Formula  Symmetry  Method  Spectral reflectance R(λ) at 650 nm [%]
Mn2Ru2RhSn  P-3m1  ML-r²SCAN  56
SrMgIn2  Pnma  ML-r²SCAN  62
hexagonal C5 Ce5 Ga1 Ge3 Ti6  P63/mcm, No. 193  ML-r²SCAN  49
monoclinic Ca4 In1 Pd1  C2/c, No. 15  ML-r²SCAN  67
orthorhombic Cr5 Mn1  Cmmm, No. 65  ML-r²SCAN  48
orthorhombic Sb15 Se8 Te12  Immm, No. 71  ML-r²SCAN+rVV10  66
orthorhombic Ni1 Sb1 Zr2  Amm2, No. 38  ML-r²SCAN  47
tetragonal Au4 In1 La2 Sn3  P-4m2, No. 115  ML-r²SCAN  55
AlTa3N2  P63/mmc  ML-r²SCAN  61
tetragonal Hg1 Ni5 Zn2  I4/mmm, No. 139  ML-r²SCAN  64
trigonal C1 Mg1 Zr1  P3m1, No. 156  ML-r²SCAN  47
Sc6Ge2B  Fm-3m  ML-r²SCAN  48